ML-HSE06 + spin-orbit coupling gives the In₀.₅Al₀.₁₂₅Ga₀.₃₇₅As–In₀.₀₆₂₅Al₀.₈₇₅Ga₀.₀₆₂₅As heterointerface, pseudomorphic on InP(001) (remark: this method failed a lab check) a barrier height for electrons going from In₀.₅Al₀.₁₂₅Ga₀.₃₇₅As to In₀.₀₆₂₅Al₀.₈₇₅Ga₀.₀₆₂₅As of 0.56 eV.

ML-HSE06 + spin-orbit coupling gives In0.375Ga0.625As/InP on GaAs(001) (remark: this method failed a lab check) a barrier height for electrons going from In₀.₃₇₅Ga₀.₆₂₅As to InP of 0.18 eV.

ML-HSE06 + spin-orbit coupling gives the InAs₀.₁₂₅P₀.₈₇₅–In₀.₆₂₅Ga₀.₃₇₅As heterointerface, pseudomorphic on GaAs(110) (remark: this method failed a lab check) a barrier height for electrons going from InAs₀.₁₂₅P₀.₈₇₅ to In₀.₆₂₅Ga₀.₃₇₅As of -0.22 eV.

ML-HSE06 + spin-orbit coupling predicts that the Hg₀.₄₃₇₅Cd₀.₅₆₂₅Te–In₀.₅₆₂₅Al₀.₄₃₇₅As₀.₅₆₂₅Sb₀.₄₃₇₅ heterointerface, pseudomorphic on MgTe(001) (remark: this method failed a lab check) has a barrier height for electrons going from Hg₀.₄₃₇₅Cd₀.₅₆₂₅Te to In₀.₅₆₂₅Al₀.₄₃₇₅As₀.₅₆₂₅Sb₀.₄₃₇₅ of 0.14 eV.

ML-HSE06 + spin-orbit coupling predicts that Al0.125Ga0.875As0.6875P0.3125/Al0.625Ga0.375As0.5Sb0.5 on GaAs0.9375Sb0.0625(001) (remark: this method failed a lab check) has a barrier height for electrons going from Al₀.₁₂₅Ga₀.₈₇₅As₀.₆₈₇₅P₀.₃₁₂₅ to Al₀.₆₂₅Ga₀.₃₇₅As₀.₅Sb₀.₅ of 0.05 eV.

ML-HSE06 + spin-orbit coupling predicts that the Al₀.₅Ga₀.₅P–GaAs₀.₃₁₂₅P₀.₅Sb₀.₁₈₇₅ heterointerface, pseudomorphic on In₀.₂₅Ga₀.₇₅As(001) (remark: this method failed a lab check) has a barrier height for electrons going from Al₀.₅Ga₀.₅P to GaAs₀.₃₁₂₅P₀.₅Sb₀.₁₈₇₅ of 0.31 eV.

ML-HSE06 + spin-orbit coupling gives the In₀.₇₅Al₀.₂₅As–AlAs₀.₃₁₂₅Sb₀.₆₈₇₅ heterointerface, pseudomorphic on AlP₀.₂₅Sb₀.₇₅(001) (remark: this method failed a lab check) a barrier height for electrons going from In₀.₇₅Al₀.₂₅As to AlAs₀.₃₁₂₅Sb₀.₆₈₇₅ of 0.85 eV.

ML-HSE06 + spin-orbit coupling predicts that the GaAs–ZnSe₀.₆₈₇₅Te₀.₃₁₂₅ heterointerface, pseudomorphic on Si₀.₇₁₈₇₅Ge₀.₂₈₁₂₅(001) (remark: this method failed a lab check) has a barrier height for electrons going from GaAs to ZnSe₀.₆₈₇₅Te₀.₃₁₂₅ of 0.12 eV.

ML-HSE06 + spin-orbit coupling gives the Hg₀.₅Zn₀.₁₂₅Mg₀.₃₇₅S₀.₃₇₅Se₀.₅Te₀.₁₂₅–In₀.₄₃₇₅Al₀.₅₆₂₅As₀.₅Sb₀.₅ heterointerface, pseudomorphic on GaSb(001) (remark: this method failed a lab check) a barrier height for electrons going from Hg₀.₅Zn₀.₁₂₅Mg₀.₃₇₅S₀.₃₇₅Se₀.₅Te₀.₁₂₅ to In₀.₄₃₇₅Al₀.₅₆₂₅As₀.₅Sb₀.₅ of 0.79 eV.

ML-HSE06 + spin-orbit coupling gives the In₀.₈₇₅Al₀.₁₂₅As–GaP₀.₁₂₅Sb₀.₈₇₅ heterointerface, pseudomorphic on GaAs(001) (remark: this method failed a lab check) a barrier height for electrons going from In₀.₈₇₅Al₀.₁₂₅As to GaP₀.₁₂₅Sb₀.₈₇₅ of 0.61 eV.

ML-HSE06 + spin-orbit coupling predicts that the In₀.₇₅Ga₀.₂₅As₀.₈₁₂₅P₀.₁₈₇₅–Hg₀.₅₆₂₅Zn₀.₄₃₇₅S₀.₆₈₇₅Se₀.₃₁₂₅ heterointerface, pseudomorphic on CdSe(001) (remark: this method failed a lab check) has a barrier height for electrons going from In₀.₇₅Ga₀.₂₅As₀.₈₁₂₅P₀.₁₈₇₅ to Hg₀.₅₆₂₅Zn₀.₄₃₇₅S₀.₆₈₇₅Se₀.₃₁₂₅ of -0.15 eV.

ML-HSE06 + spin-orbit coupling predicts that In0.125Ga0.875As0.1875Sb0.8125/In0.375Al0.625As0.6875Sb0.3125 on In0.875Al0.125As(001) (remark: this method failed a lab check) has a barrier height for electrons going from In₀.₁₂₅Ga₀.₈₇₅As₀.₁₈₇₅Sb₀.₈₁₂₅ to In₀.₃₇₅Al₀.₆₂₅As₀.₆₈₇₅Sb₀.₃₁₂₅ of 0.19 eV.

ML-HSE06 + spin-orbit coupling gives Al0.25Ga0.75As/AlAs0.5625P0.4375 on GaAs(001) (remark: this method failed a lab check) a barrier height for electrons going from Al₀.₂₅Ga₀.₇₅As to AlAs₀.₅₆₂₅P₀.₄₃₇₅ of -0.30 eV.

ML-HSE06 + spin-orbit coupling predicts that the In₀.₆₂₅Ga₀.₃₇₅As₀.₉₃₇₅P₀.₀₆₂₅–AlAs heterointerface, pseudomorphic on GaAs(001) (remark: this method failed a lab check) has a barrier height for electrons going from In₀.₆₂₅Ga₀.₃₇₅As₀.₉₃₇₅P₀.₀₆₂₅ to AlAs of 0.57 eV.

ML-HSE06 + spin-orbit coupling predicts that the Al₀.₈₁₂₅Ga₀.₁₈₇₅As–InAs heterointerface, pseudomorphic on InAs(001) (remark: this method failed a lab check) has a barrier height for electrons going from Al₀.₈₁₂₅Ga₀.₁₈₇₅As to InAs of -0.81 eV.

ML-HSE06 + spin-orbit coupling predicts that the Si–Ge₀.₉₆₈₇₅Sn₀.₀₃₁₂₅ heterointerface, pseudomorphic on Ge(001) (remark: this method failed a lab check) has a barrier height for electrons going from Si to Ge₀.₉₆₈₇₅Sn₀.₀₃₁₂₅ of 0.74 eV.

ML-HSE06 + spin-orbit coupling gives the Si₀.₄₆₈₇₅Ge₀.₅₃₁₂₅–Al₀.₅Ga₀.₅As₀.₉₃₇₅P₀.₀₆₂₅ heterointerface, pseudomorphic on InP(001) (remark: this method failed a lab check) a barrier height for electrons going from Si₀.₄₆₈₇₅Ge₀.₅₃₁₂₅ to Al₀.₅Ga₀.₅As₀.₉₃₇₅P₀.₀₆₂₅ of 0.57 eV.

ML-HSE06 + spin-orbit coupling gives the In₀.₅₆₂₅Al₀.₄₃₇₅As₀.₁₈₇₅P₀.₈₁₂₅–InP heterointerface, pseudomorphic on GaAs(001) (remark: this method failed a lab check) a barrier height for electrons going from In₀.₅₆₂₅Al₀.₄₃₇₅As₀.₁₈₇₅P₀.₈₁₂₅ to InP of -0.43 eV.

ML-HSE06 + spin-orbit coupling predicts that the Al₀.₁₈₇₅Ga₀.₈₁₂₅N–In₀.₁₂₅Al₀.₆₂₅Ga₀.₂₅N heterointerface, pseudomorphic on AlN(0001) (remark: this method failed a lab check) has a barrier height for electrons going from Al₀.₁₈₇₅Ga₀.₈₁₂₅N to In₀.₁₂₅Al₀.₆₂₅Ga₀.₂₅N of 0.03 eV.

ML-HSE06 + spin-orbit coupling gives the In₀.₅Al₀.₀₆₂₅Ga₀.₄₃₇₅As–In₀.₅Ga₀.₅As heterointerface, pseudomorphic on ZnTe(001) (remark: this method failed a lab check) a barrier height for electrons going from In₀.₅Al₀.₀₆₂₅Ga₀.₄₃₇₅As to In₀.₅Ga₀.₅As of -0.05 eV.

ML-HSE06 + spin-orbit coupling predicts that the In₀.₁₂₅Al₀.₆₈₇₅Ga₀.₁₈₇₅P–InP heterointerface, pseudomorphic on In₀.₂₅Ga₀.₇₅P(001) (remark: this method failed a lab check) has a barrier height for electrons going from In₀.₁₂₅Al₀.₆₈₇₅Ga₀.₁₈₇₅P to InP of -0.11 eV.

ML-HSE06 + spin-orbit coupling gives the GaSb–In₀.₃₇₅Al₀.₆₂₅As₀.₅₆₂₅Sb₀.₄₃₇₅ heterointerface, pseudomorphic on In₀.₁₂₅Al₀.₈₇₅Sb(001) (remark: this method failed a lab check) a barrier height for electrons going from GaSb to In₀.₃₇₅Al₀.₆₂₅As₀.₅₆₂₅Sb₀.₄₃₇₅ of 0.12 eV.

ML-HSE06 + spin-orbit coupling predicts that the InP₀.₆₂₅Sb₀.₃₇₅–Al₀.₄₃₇₅Ga₀.₅₆₂₅Sb heterointerface, pseudomorphic on GaSb(001) (remark: this method failed a lab check) has a barrier height for electrons going from InP₀.₆₂₅Sb₀.₃₇₅ to Al₀.₄₃₇₅Ga₀.₅₆₂₅Sb of 0.86 eV.

ML-HSE06 + spin-orbit coupling predicts that the GaP–In₀.₅Al₀.₅P heterointerface, pseudomorphic on AlP₀.₈₇₅Sb₀.₁₂₅(110) (remark: this method failed a lab check) has a barrier height for electrons going from GaP to In₀.₅Al₀.₅P of -0.29 eV.

ML-HSE06 + spin-orbit coupling gives Zn0.125Cd0.875Se/Al0.375Ga0.625As0.9375P0.0625 on Zn0.375Cd0.625Se(001) (remark: this method failed a lab check) a barrier height for electrons going from Zn₀.₁₂₅Cd₀.₈₇₅Se to Al₀.₃₇₅Ga₀.₆₂₅As₀.₉₃₇₅P₀.₀₆₂₅ of 0.62 eV.

ML-HSE06 + spin-orbit coupling gives the Si₀.₈₄₃₇₅Ge₀.₁₅₆₂₅–Sn heterointerface, pseudomorphic on Ge(110) (remark: this method failed a lab check) a barrier height for electrons going from Si₀.₈₄₃₇₅Ge₀.₁₅₆₂₅ to Sn of 0.16 eV.

ML-HSE06 + spin-orbit coupling gives the GaAs₀.₁₂₅P₀.₈₇₅–Al₀.₀₆₂₅Ga₀.₉₃₇₅P₀.₆₈₇₅Sb₀.₃₁₂₅ heterointerface, pseudomorphic on Si₀.₇₅Ge₀.₂₅(001) (remark: this method failed a lab check) a barrier height for electrons going from GaAs₀.₁₂₅P₀.₈₇₅ to Al₀.₀₆₂₅Ga₀.₉₃₇₅P₀.₆₈₇₅Sb₀.₃₁₂₅ of 0.06 eV.

ML-HSE06 + spin-orbit coupling predicts that the Hg₀.₅Cd₀.₅Te–InAs heterointerface, pseudomorphic on ZnTe(110) (remark: this method failed a lab check) has a barrier height for electrons going from Hg₀.₅Cd₀.₅Te to InAs of -0.60 eV.

ML-HSE06 + spin-orbit coupling predicts that the Al₀.₀₆₂₅Ga₀.₉₃₇₅As₀.₈₁₂₅Sb₀.₁₈₇₅–Zn₀.₂₅Mg₀.₇₅S heterointerface, pseudomorphic on Al₀.₄₃₇₅Ga₀.₅₆₂₅P(001) (remark: this method failed a lab check) has a barrier height for electrons going from Al₀.₀₆₂₅Ga₀.₉₃₇₅As₀.₈₁₂₅Sb₀.₁₈₇₅ to Zn₀.₂₅Mg₀.₇₅S of 0.22 eV.

ML-HSE06 + spin-orbit coupling predicts that the In₀.₅₆₂₅Al₀.₁₈₇₅Ga₀.₂₅P–In₀.₈₁₂₅Ga₀.₁₈₇₅As₀.₅P₀.₅ heterointerface, pseudomorphic on GaAs(001) (remark: this method failed a lab check) has a barrier height for electrons going from In₀.₅₆₂₅Al₀.₁₈₇₅Ga₀.₂₅P to In₀.₈₁₂₅Ga₀.₁₈₇₅As₀.₅P₀.₅ of -0.56 eV.

ML-HSE06 + spin-orbit coupling predicts that the In₀.₅Al₀.₅As–AlAs₀.₈₇₅Sb₀.₁₂₅ heterointerface, pseudomorphic on InP(110) (remark: this method failed a lab check) has a barrier height for electrons going from In₀.₅Al₀.₅As to AlAs₀.₈₇₅Sb₀.₁₂₅ of 0.27 eV.

ML-HSE06 + spin-orbit coupling gives the GaSb–Zn₀.₄₃₇₅Cd₀.₁₈₇₅Mg₀.₃₇₅S₀.₃₇₅Se₀.₆₂₅ heterointerface, pseudomorphic on InAs(001) (remark: this method failed a lab check) a barrier height for electrons going from GaSb to Zn₀.₄₃₇₅Cd₀.₁₈₇₅Mg₀.₃₇₅S₀.₃₇₅Se₀.₆₂₅ of -0.17 eV.